tetragonal Bi₄GeSe₃ (I4/mmm) by ML-r2SCAN => phonon contribution to the Helmholtz free energy (T = 200 K) -30.3 meV per atom
orthorhombic BaCaMg₆ (Amm2) by ML-r2SCAN => Young's modulus 28.4 GPa
LiBa2ReO6 (Fm-3m), at 300 K by ML-r2SCAN => Cv-weighted anharmonic phonon linewidth as % of frequency 4.35
Y6AlFe2S12 (Pmma) by ML-r2SCAN => max. atomic moment 3.29 μB
orthorhombic Mg₃Cd₂In₁₀S₂₀ (I2₁2₁2₁), evaluated at temperature T = 300 K by ML-r2SCAN => 90% thermal conductivity accumulation frequency 70.2 1/cm
PdNbTe (P-3m1) by ML-r2SCAN+rVV10 => (ρλ)_max (worst transport axis) 66 ×10⁻¹⁶ Ω m²
orthorhombic Y₃RuPt₂InPb₂ (Amm2) by ML-r2SCAN => absorptive part of the interband relative permittivity at 0.5 eV 47
rhombohedral LiNbO₃ (R3m) by ML-PBEsol+U => optical index n 2.26
α-Li₂O(111) on top of mullite-type Bi₂Al₄O₉(010) by ML-r2SCAN+rVV10 with HSE06 band edges => CBO (film − the substrate) 3.65 eV
Nb4Bi2AsP (P-3m1) by ML-r2SCAN => Young's modulus 164 GPa
Hf2Nb3VZn6Ga4 (Cmcm) by ML-r2SCAN => DOS at the Fermi level 0.336 per eV per atom
cubic Ag₆MgCl₈ (Fm3̄m) by ML-r2SCAN+U => hole density-of-states effective mass 4.6 m_e
(100)-oriented tetragonal Sr₂NiWO₆ surface (I4/m) by ML-r2SCAN+U => mean in-plane tensile surface stress 0.38 N/m
RbNa2GaO3 (Pmmn), at 300 K by ML-r2SCAN => 90% thermal conductivity accumulation frequency 262 1/cm
hexagonal InAs₇O₁₉ (P6̄c2) by ML-r2SCAN => me* (∥ ab) 0.39 m_e
triclinic C₁₈H₁₈Bi₂Cl₆Se₄ (P1̄) by ML-r2SCAN shifted to the HSE06 gap with spin–orbit coupling => threshold energy for direct absorption of 10 per micrometer 2.64 eV